Surrogate-model predictions (not first-principles results).

When BaNiBi2 (P4/nmm) is calculated with ML-r²SCAN+rVV10, the 450 nm reflectance is 34.5 %.
We ran ML-r²SCAN on Hf$_{2}$Mn$_{12}$V$_{15}$Ir$_{2}$W$_{3}$ (P4/mmm, no. 123) and found that its 450 nm reflectance is 54.0 %.
We ran ML-r²SCAN on La$_{4}$AuGa (C2/m, no. 12) and found that its 450 nm reflectance is 63.5 %.
When Rb2Au3Tl (Imm2) is calculated with ML-r²SCAN, the 450 nm reflectance is 44.8 %.
We ran ML-r²SCAN on La$_{6}$Mg$_{2}$Zn$_{4}$PdRh$_{3}$ (Pmm2, no. 25) and found that its 450 nm reflectance is 51.9 %.
When La3ZrNi4Sb4 (Immm) is calculated with ML-r²SCAN, the 450 nm reflectance is 41.2 %.
We ran ML-r²SCAN on Mg$_{4}$CuZn (I422, no. 97) and found that its 450 nm reflectance is 82.9 %.
We ran ML-r²SCAN on AgAlBiS$_{4}$ (P1, no. 1) and found that its 450 nm reflectance is 25.0 %.
When V$_{11}$MnB$_{8}$ (P2/m, no. 10) is calculated with ML-r²SCAN, the 450 nm reflectance is 51.9 %.
We ran ML-r²SCAN on NGeSb (P4/nmm) and found that its 450 nm reflectance is 49.8 %.
When HfCuPdZn (I-4m2, no. 119) is calculated with ML-r²SCAN, the 450 nm reflectance is 41.1 %.
We ran ML-r²SCAN on NbPt$_{5}$Cu (P4/mmm, no. 123) and found that its 450 nm reflectance is 64.1 %.